{"formula": "magnesium orthovanadate (Mg3V2O8)", "sg": "P4332", "xc": "ML-r2SCAN+U", "speed of longitudinal sound waves [km/s]": 7.66}
{"formula": "PdSc2Si3", "sg": "P3221", "xc": "ML-r²SCAN", "net magnetization [μB/atom]": 0.000}